| Compound | Symmetry | Case | Method | Remark | Result |
|---|---|---|---|---|---|
| amorphous Co62B21P6Ti11 | - | - | ML-r2SCAN | a learned potential made the glass | material density 7.52 g/cm^3 |
| tetragonal AlNi₃Pt₁₂ | P4/mmm | - | ML-r2SCAN | - | bulk modulus B_0 248 GPa |
| Ti3V10O16 | P1 | - | ML-r2SCAN+U | - | formation enthalpy -2.53 eV atom⁻¹ |
| rhombohedral Cl₆Cs₂LiPr | R3̄m | - | ML-r2SCAN+rVV10 | - | CBM effective mass 2.8 m₀ |
| tetragonal AlBiNa₂S₄ (110) | I4̄2m | - | ML-r2SCAN | - | ionisation energy 4.88 eV |
| rhombohedral AgInO₂(011̄2) covered by tetragonal Ba₃TiS₅(001) | - | - | ML-r2SCAN+rVV10 | this method failed a lab check | work of separation 0.94 J/m^2 |
| amorphous Fe80B17Si3 | - | - | ML-r2SCAN | a learned potential made the glass; the modulus is about 15% above a fully relaxed glass's | Young's modulus of elasticity 169 GPa |
| orthorhombic AuCu₃Sr₄ | Pmm2 | - | ML-r2SCAN | - | estimated E_g 0.00 eV |
| Al₀.₇₅In₀.₂₅P/Ga₀.₈₇₅In₀.₁₂₅P heterojunction, coherently strained to (001)-oriented GaAs | - | - | ML-HSE06+SOC | this method failed a lab check | valence band offset (In₀.₂₅Al₀.₇₅P relative to In₀.₁₂₅Ga₀.₈₇₅P) -0.49 eV |
| Ge₀.₁₂As₀.₄₆Se₀.₄S₀.₀₂ glass | - | - | ML-r2SCAN+D3 | a learned potential made the glass | estimated band gap excluding tail states 1.56 eV |
| orthorhombic GeNi₉Y₂ | Cmmm | - | ML-r2SCAN | - | formation enthalpy -0.37 eV atom⁻¹ |
| CuSiBO4 | I-4 | (141) surface | ML-r2SCAN+U | - | ionisation energy 5.55 eV |
| tetragonal BaCaIn₂Pd | P4/mmm | - | ML-r2SCAN | - | bare plasma frequency ω_pl 3.00 eV |
| ScZr2Ru | Immm | (010) surface | ML-r2SCAN | - | vacuum work function 3.88 eV |
| TeOF2 | P21 | (100) surface | ML-r2SCAN | - | ionisation energy 8.22 eV |
| In₀.₆₂₅Ga₀.₃₇₅As₀.₉₃₇₅P₀.₀₆₂₅/InAs heterojunction, coherently strained to (001)-oriented GaSb | - | - | ML-HSE06+SOC | this method failed a lab check | conduction band offset (InAs relative to In₀.₆₂₅Ga₀.₃₇₅As₀.₉₃₇₅P₀.₀₆₂₅) -0.06 eV |